Estimated by a model fitted to DFT

film of hexagonal GaN(101̄0) on cubic SnTe(100) | ML-predicted r2SCAN+rVV10 | work of separation (WoS): 0.89 J/m²
film of monoclinic Pt₆Si₅(001) on trigonal Nd₂O₂S(0001) | ML-predicted r2SCAN+rVV10 (remark: this method failed a lab check: work of separation) | work of separation (WoS): 1.51 J/m²
Re(0001) on WO₂(100) (tugarinovite structure) | ML-predicted r2SCAN+rVV10 (remark: this method has passed no lab check, and failed one on pairs that react) | interfacial cleavage energy: 2.18 J/m²
film of trigonal Nd₂O₂Se(011̄1) on orthorhombic BaBr₂(101) | ML-predicted r2SCAN+rVV10 | work of separation (WoS): 0.55 J/m²
film of hcp Os(0001) on cubic HfC(100) | ML-predicted r2SCAN+rVV10 | work of separation (WoS): 3.56 J/m²
Pa-3 PdAs2(110) on Im-3m Mo(110) | ML-predicted r2SCAN+rVV10 | work of separation (WoS): 3.38 J/m²
P4/mbm Nb3B2(100) on Fm-3m Ca(110) | ML-predicted r2SCAN+rVV10 | work of separation (WoS): 2.31 J/m²
P6/mmm TaB2(10-12) on F-43m ZnTe(110) | ML-predicted r2SCAN+rVV10 (remark: this method failed a lab check: work of separation) | work of separation (WoS): 1.54 J/m²
Ir(111) on Ta-terminated TaN(101̄2) (tungsten carbide structure) | ML-predicted r2SCAN+rVV10 (remark: this method has passed no lab check, and failed one on pairs that react) | interfacial cleavage energy: 5.48 J/m²
Ru(0001) on Ni₂Si(210) (Co2Si structure) | ML-predicted r2SCAN+rVV10 (remark: this method has passed no lab check, and failed one on pairs that react) | interfacial cleavage energy: 4.52 J/m²
I41/amd Sn(110) on Fd-3m Ge(110) | ML-predicted r2SCAN+rVV10 (remark: this method failed a lab check: work of separation) | work of separation (WoS): 1.38 J/m²
film of hexagonal LiPd(101̄0) on fcc Al(111) | ML-predicted r2SCAN+rVV10 | work of separation (WoS): 3.44 J/m²